Neural-network predictions for possibly hypothetical materials.

compound	space group	method	remark	highest optical phonon frequency at Γ [1/cm]
Mo2Fe2Mn3Ti3O19	C2/m	ML-r2SCAN+U	without LO-TO splitting	866